Output of a DFT surrogate for materials that may not exist

Task: estimate the ML-r2SCAN+rVV10 result for the (0001) surface plane of rhombohedral La1 Pt1 Sc1 [No. 166].
Answer: vacuum work function 2.7 eV

Task: estimate the ML-r²SCAN result for InGaS2 [Pmn21].
Answer: valence-band hole effective mass 0.6 m₀

Q: What does ML-r2SCAN+rVV10 give for Pt3Sn(111) on CuAlO2(01−12) (delafossite structure) (remark: this method failed a lab check)?
A: The interface separation energy is 1.1 J m⁻².

Task: estimate the ML-r2SCAN+U+rVV10 result for the (11-20) surface plane of rhombohedral Cd2 Cr1 Ga3 O8 [No. 166].
Answer: ionisation energy 5.6 eV

Task: estimate the ML-r²SCAN result for monoclinic Hf2 O2 S1 Se1 [No. 4].
Answer: r2SCAN-BTE orientationally averaged lattice thermal conductivity at 300 K in the isotopically pure limit 8 W/(m K)

Task: estimate the ML-r2SCAN+rVV10 result for triclinic Ba3 Br8 Sr1 [No. 1].
Answer: conduction-band effective mass 0.6 m₀

Q: What does ML-r²SCAN give for the (331) surface of Ru2ZrCr [Fm-3m]?
A: The γ_surf is 2.4 J m⁻².

Task: estimate the ML-r2SCAN+rVV10 result for the VS2/1L-PbI2 junction.
Answer: unrelaxed work of adhesion 0.2 J m⁻²

Q: What does ML-r2SCAN+rVV10 with HSE06 band edges give for an Au(111)/BaAgSb(10-10) Schottky contact, fit 2 (remark: this method failed a lab check)?
A: The electron barrier height is 0.7 eV.

Q: What does ML-r²SCAN give for orthorhombic Cu2 Hf1 Sc5 [No. 46]?
A: The B0 is 74 GPa.

Task: estimate the ML-r2SCAN+rVV10 result for monolayer SnS on AuIn2(111).
Answer: unrelaxed work of adhesion 0.6 J m⁻²

Task: estimate the ML-PBEsol+U result for rhombohedral Co1 F6 Ni1 [No. 148].
Answer: total (electronic + ionic) dielectric constant 7

Task: estimate the ML-r²SCAN result for the (110) surface plane of cubic Al1 Ge4 Se8 [No. 216].
Answer: vacuum work function 5.2 eV

Task: estimate the ML-r2SCAN+rVV10 result for a-Zr0.54La0.27Bi0.19Ox (remark: a learned potential made the glass).
Answer: ρ 6.3 g/cm3

Q: What does ML-r²SCAN give for monoclinic Cd3 Hg3 In8 Mg8 S12 Te6 [No. 12]?
A: The conduction-band effective mass is 0.3 m₀.

Task: estimate the ML-r²SCAN result for tetragonal Au9 Mg2 Pt1 [No. 123].
Answer: predicted band-gap energy 0.0 eV